# Learned estimates of DFT results for possibly hypothetical materials (not calculations)

ML-r²SCAN+rVV10 with HSE06 band edges run on MnPt (001) (P4/mmm) contact to KAlF4 (001) (P4/mbm) (remark: this method failed a lab check) finished: electron barrier = 5.3 eV
ML-TASK run on AmAsO4 (I41/a, #88) finished: predicted band gap = 0.9 eV
ML-r²SCAN+rVV10 with HSE06 band edges run on CaSb2C9S28 (C2), S on Ca's site, in the growth that favours it most (remark: further charges may be stable) finished: formation energy with Fermi level in mid gap = 0.5 eV
ML-DFT (r2SCAN) run on amorphous Pb53Ti47 oxide (remark: a learned potential made the glass) finished: static dielectric constant = 25
ML-hybrid DFT (HSE06) run on (011)-oriented ZrSm2O5 surface (Pnma, #62), from the bulk band edges (remark: 4f levels left out) finished: ionization energy = 6.5 eV
ML-r²SCAN with HSE06 band edges run on ZnSr3F8 (Pm-3m), Pm on Sr's site, in the growth that favours it most (remark: further charges may be stable) finished: formation energy with Fermi level in mid gap = -1.0 eV
ML-HSE06 with spin–orbit coupling run on ZnS0.125Se0.875/GaAs0.9375Sb0.0625 on InP(001) (remark: this method failed a lab check) finished: hole barrier from the first layer into the second = -1.0 eV
ML-r²SCAN+rVV10 run on Nb (110)/Ta-ended 211 MAX-type Ta2AlC (0001) stack (remark: this method failed a lab check) finished: work of separation = 5.0 J/m²
ML-r²SCAN+rVV10 run on Cmce Ga(100) on Im-3m W(100), fit 4 (remark: this method failed a lab check) finished: work of separation = 4.2 J/m²
ML-DFT (r2SCAN) run on InZn2Rh4Hf (P4/mmm, #123) finished: bulk modulus = 193 GPa
ML-DFT (r2SCAN) run on PuCoSi2Ni (P312, #149) finished: phonon-limited resistivity at 300 K = 52 μΩ cm
ML-DFT (r2SCAN) run on Re (P63/mmc), dilute Ta solute finished: heat of solution from its element = -0.3 eV
ML-DFT (r2SCAN) run on (101)-oriented VNa3O4 surface (P-1, #2) finished: ionization energy = 5.4 eV
ML-r²SCAN+rVV10 run on a-S0.68Zn0.24Sn0.08 (remark: a learned potential made the glass) finished: formation energy = -0.4 eV/atom
ML-hybrid DFT (HSE06) run on Tl5SbO5 (Cmc21, #36), N_O center (remark: further charges may be stable) finished: transition level above valence band (0/-1) = 0.7 eV
ML-DFT (r2SCAN) run on (001)-oriented SnZn7Ca8O16 surface (Cm, #8) finished: surface energy = 0.9 J/m2